Machine-learning estimates, not calculations

crystal & theory & remark & work of separation [J/m²] \\
\hline
Imm2 Cu2GeTe3(101) on P-3m1 CaO2H2(0001) & ML-estimated r2SCAN+rVV10 & this method failed a lab check: work of separation & 0.3 \\
Pnma Sr3GeO(010) on Pca21 ZrO2(100) & ML-estimated r2SCAN+rVV10 & - & 1.5 \\
hexagonal AuSn(10-10) on rhombohedral PdCoO2(01-15) & ML-estimated r2SCAN+rVV10 & - & 2.1 \\
cubic Co2MnSi(110) on monoclinic Ga2O3(100) & ML-estimated r2SCAN+rVV10 & this method failed a lab check: work of separation & 0.9 \\
cubic Mo3Ge(100) on orthorhombic SrCO3(101) & ML-estimated r2SCAN+rVV10 & this method failed a lab check: work of separation & 1 \\
hexagonal Ta2AlC(0001) on CsCl-type SmRh(111) & ML-estimated r2SCAN+rVV10 & - & 4.1 \\
P3121 Te(10-10) on R-3m LiCoO2(0001) & ML-estimated r2SCAN+rVV10 & - & 0.5 \\
hexagonal Ti2InN(0001) on orthorhombic PbBr2(100) & ML-estimated r2SCAN+rVV10 & this method failed a lab check: work of separation & 2 \\
Pnnm Pd2B(010) on P6422 TaSi2(10-11) & ML-estimated r2SCAN+rVV10 & - & 3 \\
cubic HfRu(110) on olivine-type BeAl2O4(100) & ML-estimated r2SCAN+rVV10 & this method failed a lab check: work of separation & 2.6 \\
bcc Na(100) on cubic ScPt3(100) & ML-estimated r2SCAN+rVV10 & - & 2 \\
cubic NbC(100) on tetragonal Mo5Ge3(110) & ML-estimated r2SCAN+rVV10 & - & 2.6 \\
cubic Mo3Ge(100) on zinc-blende BeTe(100) & ML-estimated r2SCAN+rVV10 & this method failed a lab check: work of separation & 2.1 \\
α-Pt2Si(100) on tetragonal Ni2B(101) & ML-estimated r2SCAN+rVV10 & - & 3.7 \\
P42/mnm RuO2(110) on I4/mmm Ba2PbO4(110) & ML-estimated r2SCAN+rVV10 & this method failed a lab check: work of separation & 1.6 \\
cubic SiGe(110) on rhombohedral CdCl2(0001) & ML-estimated r2SCAN+rVV10 & - & 0.2 \\
cubic ZrIr3(111) on hexagonal WSe2(0001) & ML-estimated r2SCAN+rVV10 & this method failed a lab check: work of separation & 1.5 \\
Pm-3m ZrIr3(100) on Pnma Ni2Si(001) & ML-estimated r2SCAN+rVV10 & - & 4.8 \\
orthorhombic MoP2(010) on rhombohedral AgInO2(01-12) & ML-estimated r2SCAN+rVV10 & this method failed a lab check: work of separation & 1.3 \\
tetragonal Hf3Ge2(110) on hexagonal Cr2AlC(0001) & ML-estimated r2SCAN+rVV10 & - & 4.6 \\
tetragonal CoSn2(101) on fcc Cu(110) & ML-estimated r2SCAN+rVV10 & - & 2.3 \\
PtSi(111)–Cr(110) interface & ML-estimated r2SCAN+rVV10 & this method has passed no lab check, and failed one on pairs that react & 3.4 \\
Pnnm Zr2Se(100) on P63/mmc Er(10-10) & ML-estimated r2SCAN+rVV10 & - & 2.2 \\
tetragonal Fe2B(211) on tetragonal Sn(110) & ML-estimated r2SCAN+rVV10 & - & 2.3 \\
rhombohedral ZnSnF6(01-12) on trigonal GeO2(10-10) & ML-estimated r2SCAN+rVV10 & - & 1.9 \\
Pn-3m Ag2O(110) on P4/nmm LaCuOS(102) & ML-estimated r2SCAN+rVV10 & - & 1.5 \\
P6/mmm MgB2(10-11) on P4mm PbTiO3(100) & ML-estimated r2SCAN+rVV10 & this method failed a lab check: work of separation & 1.8 \\
α-MoGe2(001) on orthorhombic CaTi2O4(010) & ML-estimated r2SCAN+rVV10 & - & 2.2 \\
L12 NbIr3(110) on orthorhombic GeSe(100) & ML-estimated r2SCAN+rVV10 & this method failed a lab check: work of separation & 2.9 \\
D88 Ti5Si3(0001) on trigonal NiTe2(0001) & ML-estimated r2SCAN+rVV10 & - & 2.4 \\
cubic Fe(111) on rock-salt LiF(100) & ML-estimated r2SCAN+rVV10 & this method failed a lab check: work of separation & 0.4 \\
fcc Cu(110) on grossite CaAl4O7(100) & ML-estimated r2SCAN+rVV10 & this method failed a lab check: work of separation & 0.9 \\